GdYb13 in Fm-3c, #226 by ML-DFT-r2SCAN → states at the Fermi level 1.1 per eV per atom
Sc3Zn4Sn4 in Immm, #71 by ML-DFT-r2SCAN → states at the Fermi level 0.35 per eV per atom